Machine-learning estimates, not calculations

When a Cl–Y defect pair (Clᵢ–Y_Al) in corundum (Al₂O₃) is calculated with ML-HSE06 hybrid DFT, the binding energy (positive if they attract) (Y_Al(0) + Cl_i(0) → Y_Al–Cl_i(0)) is 0.55 eV.